Learned estimates of DFT results for materials that may not exist.

With ML-DFT (r2SCAN), we obtain for the interchange of one Ge atom and one La atom in lanthanum europium germanide (LaEuGe₂) [P3m1] (charge: 0) a formation energy of a close antisite pair of 4.17 eV.
With ML-r2SCAN+U, we obtain for Mg and Sb on each other's sites in Mg3Sb4O6F6 [I-43m] (charge: 0) a formation energy of a close antisite pair of 2.55 eV.
With ML-DFT (r2SCAN), we obtain for the interchange of one Th atom and one B atom in thorium boride (ThB) [Cmcm] (charge: 0) a formation energy of a close antisite pair of 5.03 eV.
With ML-DFT (r2SCAN), we obtain for the interchange of one F atom and one Se atom in YSeF [P4/nmm] (charge: 0) a formation energy of a close antisite pair of 2.68 eV.
Calculations on the interchange of one Al atom and one Sb atom in Al₄SbAs₃O₁₆ [P3] (charge: 0) with ML-DFT (r2SCAN) yield a formation energy of a close antisite pair of 1.11 eV.
With ML-r2SCAN+rVV10, we obtain for the interchange of one Li atom and one Bi atom in lithium gallium bismuth sulfide (LiGa₂BiS₅) [I4₁/amd] (charge: 0) a formation energy of a close antisite pair of 0.78 eV.
With ML-DFT (r2SCAN), we obtain for the interchange of one Rh atom and one Ta atom in TaRh₂ intermetallic [Cmcm] (charge: 0) a formation energy of a close antisite pair of 2.08 eV.
Calculations on the interchange of one S atom and one Se atom in Cs₄Cd₁₁Se₄S₉ [R3m] (charge: 0) with ML-DFT (r2SCAN) yield a formation energy of a close antisite pair of -0.10 eV.